Estimated by a model fitted to DFT

surrogate hybrid DFT (HSE06) gives an In–Cu defect pair (InHf–CuHf) in m-HfO₂ (remark: shallow levels aren't counted) a (0/−) charge transition level above the VBM of 0.92 eV.

ML-predicted hybrid DFT (HSE06) predicts that an O–Mn defect pair (Oᵢ–Mn_Zr) in m-ZrO₂ (remark: shallow levels aren't counted) has a (3−/4−) charge transition level above the VBM of 3.39 eV.

ML-estimated hybrid DFT (HSE06) predicts that Hf on Al's site next to W on Al's site in α-Al2O3 [R-3c] (remark: shallow levels aren't counted) has a (2−/3−) charge transition level above the VBM of 7.7 eV.

ML-predicted hybrid DFT (HSE06) predicts that a C–Be defect pair (Cᵢ–Be_Al) in wurtzite AlN (remark: shallow levels aren't counted) has a (2−/3−) charge transition level above the VBM of 4.68 eV.

estimated hybrid DFT (HSE06) predicts that a Be–Al defect pair (BeZr–AlZr) in ZrHfO₄ [Pc, no. 7] (ordered alloy) (remark: shallow levels aren't counted) has a (0/−) charge transition level above the VBM of 1.24 eV.

surrogate hybrid DFT (HSE06) predicts that C on O's site next to interstitial Mn in β-Ga2O3 [C2/m] (remark: shallow levels aren't counted) has a (7+/6+) charge transition level above the VBM of 0.76 eV.

ML-hybrid DFT (HSE06) gives a Pd–B defect pair (PdC–BSi) in 4H-SiC [P6₃mc, no. 186] (remark: shallow levels aren't counted) a (3+/2+) charge transition level above the VBM of 0.05 eV.

ML-hybrid DFT (HSE06) gives a Ni–Ca defect pair (NiMg–CaMg) in rocksalt MgO (remark: shallow levels aren't counted) a (2+/+) charge transition level above the VBM of 0.38 eV.

ML-predicted hybrid DFT (HSE06) predicts that As on S's site next to interstitial vanadium (V, which isn't a vacancy) in 2H-MoS2 [P63/mmc] (remark: shallow levels aren't counted) has a (+/0) charge transition level above the VBM of 1.2 eV.

ML-predicted hybrid DFT (HSE06) predicts that a P–N defect pair (PZn–NS) in zincblende ZnS (remark: shallow levels aren't counted) has a (0/2−) charge transition level above the VBM of 2.97 eV.

surrogate hybrid DFT (HSE06) predicts that a Ni–As defect pair (Niᵢ–As_O) in argutite (GeO₂) (remark: shallow levels aren't counted) has a (+/0) charge transition level above the VBM of 2.42 eV.

ML-predicted hybrid DFT (HSE06) predicts that vanadium (V, which isn't a vacancy) on Ge's site next to interstitial Be in zinc-blende SiGe [F-43m] (an ordered alloy) (remark: shallow levels aren't counted) has a (+/−) charge transition level above the VBM of 0.77 eV.

surrogate hybrid DFT (HSE06) predicts that a H–Mo defect pair (Hᵢ–Mo_Ti) in anatase TiO₂ (remark: shallow levels aren't counted) has a (3+/2+) charge transition level above the VBM of 2.85 eV.

ML-predicted hybrid DFT (HSE06) predicts that an Y–Hf defect pair (YSi–HfSi) in alpha-quartz SiO₂ [P3₂21, no. 154] (remark: shallow levels aren't counted) has a (+/0) charge transition level above the VBM of 1.18 eV.

surrogate hybrid DFT (HSE06) gives a Sr–Sr defect pair (SrIn–SrIn) in zincblende InP [F-43m, no. 216] (remark: shallow levels aren't counted) a (0/2−) charge transition level above the VBM of 0.46 eV.

surrogate hybrid DFT (HSE06) predicts that a H–C defect pair (Hᵢ–C_Ga) in ZB GaAs (remark: shallow levels aren't counted) has a (2+/0) charge transition level above the VBM of 0.25 eV.

estimated hybrid DFT (HSE06) predicts that As on N's site next to Ta on Si's site in beta-Si3N4 [P63/m] (remark: shallow levels aren't counted) has a (2+/+) charge transition level above the VBM of 0.49 eV.

estimated hybrid DFT (HSE06) gives a Zn–Ni defect pair (ZnGa–NiGa) in wurtzite GaN [P6₃mc, no. 186] (remark: shallow levels aren't counted) a (−/2−) charge transition level above the VBM of 1.5 eV.

ML-estimated hybrid DFT (HSE06) gives a vacancy–K defect pair (VGa–KGa) in ZnGaInO₄ [P2/m, no. 10] (ordered alloy) (remark: shallow levels aren't counted) a (4−/5−) charge transition level above the VBM of 2.7 eV.

estimated hybrid DFT (HSE06) gives a P–Bi defect pair (PC–BiC) in cubic diamond (C) (remark: shallow levels aren't counted) a (2+/+) charge transition level above the VBM of 1.92 eV.

estimated hybrid DFT (HSE06) predicts that Nb on Si's site next to Ti on Si's site in Si2N2O [Cmc21] (remark: shallow levels aren't counted) has a (−/2−) charge transition level above the VBM of 5.21 eV.

surrogate hybrid DFT (HSE06) predicts that a N–Mg defect pair (Nᵢ–Mg_Zn) in wurtzite ZnO (remark: shallow levels aren't counted) has a (0/−) charge transition level above the VBM of 1.77 eV.

ML-hybrid DFT (HSE06) predicts that Ga on W's site next to interstitial H in 2H-WS2 [P63/mmc] (remark: shallow levels aren't counted) has a (0/−) charge transition level above the VBM of 0.07 eV.

estimated hybrid DFT (HSE06) gives a F–Ga defect pair (Fᵢ–Ga_B) in h-BN [P6₃/mmc, no. 194] (remark: shallow levels aren't counted) a (+/−) charge transition level above the VBM of 1.15 eV.